Estimates, from a fitted model

Table. ML-estimated atomic volume [Å³].
Ta2Sr2O6F is 13.67
Zn4Te is 21.3
PtDy2Ba6Si4 is 32.4
monoclinic ScTlS3 (space group P21/c, monoclinic) is 23.2
Ag16Ca6O is 20.6
Ce2Te2CdO2 is 24.0
H4NbC3N2F6 is 11.45
Ag3VGdLiSe6 is 23.0
orthorhombic YbLi2K5F10 (space group Pnma, orthorhombic) is 15.46
orthorhombic ZnTb2S4 (space group Pnma, orthorhombic) is 23.8
Nd2C2N4O is 13.28
CdKSb is 31.9
LaBaSi2S6 is 23.9
Cs2C5Se2Br8O5F6 is 22.8
tetragonal Ru2Al2Ho (space group I4/mmm, tetragonal) is 17.03
GeCd3Se2Br6 is 30.0
Ta2Mn9Ge8 is 13.94
NaNiH2As3O7 is 12.73
Rh2ScSi is 14.54
H3C6Se2S2O3Cl is 15.37
AlZn3SrK3F14 is 14.00
WSc2O6 is 11.54
Ni2TlO2 is 14.01
Cu2MnGe is 13.02